According to ML-r2SCAN, the (212) surface of TiAuGaAl (Pmmm) has a surface energy of 1.54 J m-2.
At the ML-r2SCAN level, a (111) slab of MgCu4V (#65) shows a surface energy of 1.71 J m-2.
According to ML-r2SCAN, the (21-1) surface of Ti2V3In3PoO18 (Pm) has a surface energy of 0.70 J m-2.
At the ML-r2SCAN level, the (11-20) surface of SrRu4Ga6 (P-6m2) shows a surface energy of 1.34 J m-2.
According to ML-r2SCAN, a (10-1) slab of Y2PdGe6 (#12) has a surface energy of 1.02 J m-2.
At the ML-r2SCAN level, a (310) slab of TaRh3Ge3 (#63) shows a surface energy of 1.40 J m-2.
According to ML-r2SCAN, the (001) surface of Mn11Pb8 (Pnma) has a surface energy of 0.57 J m-2.
According to ML-r2SCAN, a (120) slab of Co2RuMn (#86) has a surface energy of 2.36 J m-2.